Every entry in this file is a machine-learned estimate of what the listed functional would return, not a calculated or measured result. Some random noise has been added.

Within the ML-predicted r2SCAN+rVV10 approximation, the separation energy per unit area (after relaxation, impurity kept on the side that minimizes the energy) for Ta(110)/Ta2O5(100) with Al impurities at 7.5e14 cm⁻² between film and substrate (remark: this method failed a lab check: a work of adhesion's change between two substrates) takes the value 1.3 J/m^2.
For the N–Li complex (N_As–Li_i) in CuAu-type InGaAs2 (compositionally ordered alloy), ML-predicted HSE06 gives the pairing energy (energy cost of separating the pair) for neutral pair from neutral constituents as about 0.7 eV.
Turning to one Na atom in an interstitial position at the buried interface of Mo3Si (A15)-covered SiGe(110) (remark: an idealized interface), the ML-predicted r2SCAN segregation energy amounts to -0.8 eV.
For the relaxed separation energy per unit area for the Nb(110)/TiN(110) junction incorporating 3.4 H atoms per square nanometre (remark: this method has passed no lab check, and failed one on pairs that react), the ML-predicted r2SCAN+rVV10 value is about 3.4 J/m^2.
